Learned estimates of DFT results for materials that may not exist

When Sr2YScSe4 in P2/m, #10 is calculated with ML-r2SCAN+rVV10, the reflectance at a wavelength of 550 nm is 7 %.
We ran ML-DFT-r2SCAN on Y3RhInFe2Ge2 in Amm2, #38 and found that its reflectance at a wavelength of 550 nm is 48 %.
When LaNd2Zn6 in P6/mmm, #191 is calculated with ML-DFT-r2SCAN, the reflectance at a wavelength of 550 nm is 55 %.
When ZrScInRuAu in F-43m, #216 is calculated with ML-DFT-r2SCAN, the reflectance at a wavelength of 550 nm is 47 %.
When Ti2CuAs3 in P-4m2, #115 is calculated with ML-DFT-r2SCAN, the reflectance at a wavelength of 550 nm is 49 %.
We ran ML-r2SCAN+rVV10 on BaCuInP in P4/nmm, #129 and found that its reflectance at a wavelength of 550 nm is 42 %.
When Ba2Sr15Ca7MgPt7 in Cmcm, #63 is calculated with ML-DFT-r2SCAN, the reflectance at a wavelength of 550 nm is 59 %.
When LaW2As5 in P-1, #2 is calculated with ML-DFT-r2SCAN, the reflectance at a wavelength of 550 nm is 44 %.
We ran ML-DFT-r2SCAN on Ba2Ga3In2 in C2/m, #12 and found that its reflectance at a wavelength of 550 nm is 53 %.
When Mg14NiZn in Amm2, #38 is calculated with ML-DFT-r2SCAN, the reflectance at a wavelength of 550 nm is 86 %.
We ran ML-DFT-r2SCAN on Tc3FeAl8 in P4/mmm, #123 and found that its reflectance at a wavelength of 550 nm is 44 %.
When ZnGa8 in I4/mmm is calculated with ML-DFT-r2SCAN, the reflectance at a wavelength of 550 nm is 92 %.